Neural-network predictions for materials that may not exist (not first-principles results).

[ML-r²SCAN+rVV10] 31.6La2O3-36.8ZrO2-19.7BaO-11.8GeO2 glass (mol%) (remark: a learned potential made the glass): mean bond length = 2.390 Å
[ML-r2SCAN] Y4Cu3Sn2 [P1]: bulk modulus = 70 GPa
[ML-r2SCAN] Ca2Ta3Si4 [Cmc21]: real part of the dielectric function at 633 nm = 4.6
[ML-r²SCAN+rVV10] BaTl3Bi3S7 [P1]: elastic constant C44 = 17.1 GPa
[ML-r2SCAN] Ca2YO3 [Immm]: Im ε_inter at ħω = 0.75 eV = 0.90
[ML-r2SCAN] La4RuCu3 [Pmm2]: Im ε_inter at ħω = 3 eV = 12.1
[ML-r²SCAN + SOC] KCe2N3 [Cmcm]: conduction band spin splitting parameter αc = 0.0000 eV Å
[ML-r²SCAN with HSE06 band edges] CdHg2Te3 [C2], native Cd interstitial, at the defect's most favorable μ limit (remark: further charges may be stable): energy of formation for net charge +2 with the electron chemical potential at the VBM = -0.02 eV
[ML-r²SCAN+rVV10] Y2SnS [R-3m]: D(EF) = 0.349 per eV per atom
[ML-r²SCAN with HSE06 band edges] beryllium telluride (001) with a NbIr overlayer (remark: this method failed a lab check): φBp = 0.52 eV
[ML-HSE06 + SOC] Ga0.875Al0.125N–In0.375Al0.1875Ga0.4375N heterointerface, coherently strained to (0001)-oriented GaN: estimated bandgap of the second layer = 2.20 eV
[ML-r²SCAN+rVV10] InGa4As5 [R3m]: vibrational free energy F_vib at T = 100 K = 27.3 meV per atom
[ML-r2SCAN] Zr13Pt2 [P-1]: total magnetic moment per atom = 0.001 Bohr magnetons per atom
[ML-r2SCAN] MgCr3B2O13 [Amm2]: maximum longitudinal piezoelectric coefficient d33* = 4.9 pC/N
[ML-r2SCAN] Y5Zr10Mn6BiTe2 [Imm2]: absorptive part ε2 of the complex permittivity for 633 nm light = 19.2
[ML-r2SCAN] TaHfGe2As2 [P4mm]: daylight transmittance of a 10 nm film = 22.0 %